Just to confirm, the room-temperature ML-estimated direct energy gap of RbIn2Br7 is 3.9 eV.
Just to confirm, the room-temperature ML-estimated direct energy gap of Eu3Ag2Si2Se8 is 2.8 eV.